# A fitted model's guesses for known or invented materials (not calculations)

Formula & Space group & System & Method & Remark & Result \\
\hline
monoclinic Zn$_{2}$Au & P2$_{1}$/c & - & ML-r²SCAN & - & ρλ 11.8 ×10⁻¹⁶ Ω m² \\
monoclinic SrAsGe$_{2}$O$_{6}$ & C2/c & - & ML-r2SCAN+U shifted to the HSE06 gap & - & static index of refraction (electronic only) 1.85 \\
tetragonal VNi$_{5}$Au$_{2}$ & I4/mmm & - & ML-r²SCAN & - & second-order elastic constant C$_{44}$ 92.3 GPa \\
orthorhombic La$_{2}$CrN$_{3}$ & Cmce & - & ML-PBEsol & - & abs(P(E$_{F}$)) 0.0 % \\
rhombohedral ordered Ga$_{0.5}$Al$_{0.5}$Bi & R3m & - & ML-r2SCAN+rVV10 & - & second-order elastic constant C$_{33}$ 91 GPa \\
ZrVCP & P-6m2 & - & ML-r²SCAN & - & R(450 nm) 44.4 % \\
R-3m Bi(01-12) on P-3m1 Mg3Sb2(0001) & - & - & ML-r2SCAN+rVV10 with HSE06 band edges & this method failed a lab check & Φ$_{Bp}$ 0.02 eV \\
monoclinic Ag$_{4}$TePo & C2/c & - & ML-r²SCAN & - & R(633 nm) 44.1 % \\
orthorhombic Ti$_{3}$Ir & Cmcm & - & ML-r²SCAN & - & lowest principal unscreened plasma frequency 2.18 eV \\
orthorhombic Ta$_{4}$NiH$_{5}$ & F222 & - & ML-r²SCAN & - & net magnetic moment μ 0.001 Bohr magnetons per atom \\
ZrTa2O & I4/mmm & - & ML-r²SCAN & - & density of states at the Fermi energy 0.63 per eV per atom \\
cubic SrRh$_{2}$O$_{4}$ & Fd$\bar{3}$m & - & ML-r2SCAN + SOC & - & conduction-band spin-splitting constant α 0.0000 eV Å \\
triclinic Y$_{6}$H$_{13}$C$_{13}$N$_{3}$O$_{6}$ & P1 & - & ML-HSE06 & - & predicted smallest valence-to-conduction band separation at the same k-point 3.62 eV \\
amorphous Ta80Ni15Zr5 oxynitride with 7% N & - & - & ML-r2SCAN+rVV10 & a learned potential made the glass & average bond length 1.992 Å \\
P-3m1 BaMg2As2(0001) on Pnma LaYO3(110) & - & - & ML-r2SCAN+rVV10 & - & d$_{min}$ (film–substrate) 1.92 Å \\
La2Ag2SeS3 & Cm & - & ML-r²SCAN & - & maximum TSM electromechanical coupling k² 0.9 % \\
La4Ru2Al5 & P2/m & - & ML-r²SCAN & - & volume-normalised absorption cross-section of a small spherical particle in water over 400–700 nm 16.7 μm²/μm³ \\
monoclinic Ba$_{2}$Cu$_{2}$Sn & C2/c & - & ML-r²SCAN & - & maximum Drude plasma frequency 1.26 eV \\
monoclinic Mg$_{2}$Ge$_{3}$O$_{8}$ & C2/m & - & ML-r²SCAN & - & CB1–CB2 separation 3.01 eV \\
tetragonal CaNaRhF$_{6}$ & P4$_{2}$nm & - & ML-r2SCAN shifted to the HSE06 gap & - & theoretical maximum power conversion efficiency of a 0.5 μm thick solar cell from direct absorption 0.0 % \\
CuSiO3 & Pbcm & (100) surface & ML-r²SCAN & - & directionally averaged tensile surface stress 0.00 N/m \\
rhombohedral LaNi$_{2}$Co & R$\bar{3}$m & - & ML-r²SCAN & - & maximum ρλ over the transport axes 34.8 ×10⁻¹⁶ Ω m² \\
tetragonal Sr$_{3}$In$_{4}$Cu$_{9}$Ge$_{7}$Pt$_{14}$ & P4/mmm & - & ML-r²SCAN & - & R(550 nm) 54.5 % \\
Hf2SnC & R-3m & - & ML-r²SCAN & - & mean imaginary dielectric constant ε₂ due to interband transitions at wavelengths of 800 to 2500 nm 23.8 \\
monoclinic SrZrMnFe$_{2}$S$_{6}$ & P2$_{1}$/c & - & ML-r²SCAN & - & maximum spin moment within an atomic sphere 3.91 μ_B \\
hexagonal YLu$_{2}$Na & P6$_{3}$/mmc & - & ML-r²SCAN & - & dielectric loss factor ε″ at 633 nm wavelength 16.0 \\
tetragonal Ti$_{2}$MnPd$_{9}$ & P4/mmm & - & ML-r²SCAN & - & shear-wave speed c$_{s}$ 2.71 km/s \\
rhombohedral PdPt$_{3}$In$_{4}$ & R3 & - & ML-r²SCAN & - & real part of the dielectric constant at a wavelength of 633 nm -3.4 \\
tetragonal Th$_{3}$CoAg$_{2}$F & P4/mmm & - & ML-r²SCAN & - & density of states at the Fermi energy 0.72 per eV per atom \\
trigonal BaCuBrO$_{6}$ & P312 & - & ML-r²SCAN & - & m$_{dh}$* 16.1 mₑ \\
monoclinic Ag$_{3}$SiTeS$_{3}$ & Cm & - & ML-r²SCAN & - & maximum ρλ over the transport axes 63 ×10⁻¹⁶ Ω m² \\
monoclinic Sn$_{3}$Ge$_{6}$Os$_{2}$Rh$_{4}$ & Cm & - & ML-r²SCAN & - & density of states at the Fermi energy 0.321 per eV per atom \\